ML-r2SCAN+U gives Ba₂GeO₃ [Pnma] a hole mass of 2.00 m0.

ML-r2SCAN+rVV10 predicts that B₉H₁₃C₉S₂ [Pmmm] has a hole mass of 1.87 m0.

ML-r2SCAN+rVV10 predicts that Cs₃PuTe₃ [C2/c] has a hole mass of 7.4 m0.

ML-r2SCAN+U gives Y₃Ti₃O₈Se₂ [P2₁/m] a hole mass of 17.9 m0.

ML-DFT-r2SCAN gives Ba₃Ge₂B₆O₁₆ [P1̄] a hole mass of 9.9 m0.

ML-r2SCAN+rVV10, averaged at 300 K gives Rb2Ga4O7 [P-31m] an avg. mh* of 2.69 m0.

ML-DFT-r2SCAN predicts that Li2PbO3 [Pnma] has a hole mass of 2.55 m0.

ML-HSE06 with spin-orbit coupling where it matters, averaged at 300 K, over all directions predicts that Ca₃Hg₂Te₅ [I4̄m2] has a ⟨mh*⟩ (HSE06) of 0.87 m0.

ML-r2SCAN+rVV10 gives Sn₅H₅Cl₅O₂ [P1̄] a hole mass of 2.51 m0.

ML-DFT-r2SCAN gives ZnInAsSe [I2₁2₁2₁] a hole mass of 0.43 m0.

ML-r2SCAN+rVV10 gives Tl2PaBr4Cl2 [C2/m] a hole mass of 37 m0.

ML-DFT-r2SCAN gives La₂HfN₂S₂ [Cc] a hole mass of 0.95 m0.

ML-DFT-r2SCAN gives KNaCo2BiS5 [Pc] a hole mass of 5.0 m0.

ML-DFT-r2SCAN gives Cs₃Bi₇O₉Te₃ [P6₃] a hole mass of 2.92 m0.

ML-r2SCAN+rVV10 predicts that C₁₀H₂₄InSe₃ [P1̄] has a hole mass of 6.9 m0.

ML-DFT-r2SCAN gives NaAc(SeO₄)₂ [P1̄] a hole mass of 6.3 m0.

ML-DFT-r2SCAN predicts that CsTl2Sc3F12 [R-3m] has a hole mass of 10.2 m0.

ML-DFT-r2SCAN predicts that Sc2SO6 [P321] has a hole mass of 6.8 m0.

ML-DFT-r2SCAN gives MgLaRbS₃ [Pnma] a hole mass of 2.69 m0.

ML-DFT-r2SCAN gives Sr₃ErIrO₆ [R3̄c] a hole mass of 3.7 m0.

ML-DFT-r2SCAN gives Cu2U3(PO4)4 [P1] a hole mass of 28.9 m0.

ML-DFT-r2SCAN predicts that TbMoO₄Cl [C2/m] has a hole mass of 1.69 m0.

ML-DFT-r2SCAN predicts that orthorhombic rubidium perchlorate has a hole mass of 15.5 m0.

ML-r2SCAN+rVV10 predicts that thallium hexachloroosmate [I4/mmm] has a hole mass of 3.9 m0.